Machine-learning estimates for known or invented materials (not simulated directly):

Compound & Space group & Functional & Direct-transition absorption coefficient α(589 nm) [per μm] \\
\hline
Rb5NaMg3AlP5 & C2/c & ML-r2SCAN+rVV10 shifted to the HSE06 gap & 0.1 \\